Estimates, from a fitted model

For each compound: ML-estimated enthalpy of formation [eV atom⁻¹]; ML-estimated incompressibility [GPa]; ML-estimated Knoop hardness [GPa]; ML-estimated coefficient of linear thermal expansion [10⁻⁶ K⁻¹]
AlV2 = -0.19, 145, 4.36, 8.5
Sr5Sb3H = -1.07, 36.3, 2.27, 17.1
Rb2NaNdBr6 = -2.11, 15.4, 0.495, 34.8
Na12Se4Cl3O16F5 = -1.73, 32.1, 1.06, 32.0
MgC6 = 0.11, 142, 20.5, 6.6
K3RhF6 (P21/c) = -2.62, 36.3, 1.85, 29.8
SrFe2Br6 = -1.33, 19.8, 0.93, 22.5
Nb3ReBr19 = -0.85, 11.6, 1.05, 29.6